# Values estimated by a neural network for known or invented materials

formula; functional; remark; result
amorphous Sc₀.₆Zr₀.₄O₁.₇ on single-layer WSe₂; ML-r2SCAN with hybrid band edges; "a learned potential made the glass; this method failed a lab check"; conduction band step from WSe₂ to Sc₀.₆Zr₀.₄O₁.₇ 1.65 eV
amorphous Ca0.6Ge0.4O1.02N0.25 on 4H-SiC; ML-r2SCAN with hybrid band edges; "a learned potential made the glass; this method failed a lab check"; conduction band step from 4H-SiC to Ca₀.₆Ge₀.₄O₁.₀₂N₀.₂₅ -0.36 eV
amorphous B₂O₃ on single-layer WS₂; ML-r2SCAN with hybrid band edges; "a learned potential made the glass; this method failed a lab check"; conduction band step from WS₂ to B₂O₃ 3.38 eV
amorphous Sr0.6Si0.4O1.02N0.25 on monolayer WS2; ML-r2SCAN with hybrid band edges; "a learned potential made the glass; this method failed a lab check"; conduction band step from WS₂ to Sr₀.₆Si₀.₄O₁.₀₂N₀.₂₅ 2.83 eV